According to ML-r2SCAN0, gadolinium arsenate (GdAsO$_{4}$) (space group P6$_{2}$22) (remark: without LO-TO splitting) has a top zone-centre optical mode of 949 1/cm.